Y2TaO5 (P212121) | ML-r²SCAN+U | hole mass: 4.4 m_e
trigonal SrCl2Br2 (P-3m1) | ML-r²SCAN+rVV10 | hole mass: 2.09 m_e